formula	symmetry	theory	estimated energy band gap [eV]
K4NaMg2PaTe6S4	C2/m	ML-r2SCAN+rVV10	0.75
CsAcSiSe4	P21/m, monoclinic	ML-r2SCAN+rVV10	2.69
CsLu2Mo5S2O23	Pmn21, orthorhombic	ML-r2SCAN+U	0.89
K6RaBr8	Fm-3m, cubic	ML-rev-vdW-DF2	4.32